ScTiH4 [R-3m] | ML-r2SCAN+rVV10 | estimated band gap 0.00 eV
GdYTeO<sub>6</sub> [P-31c] | ML-DFT (r2SCAN) | estimated band gap 3.97 eV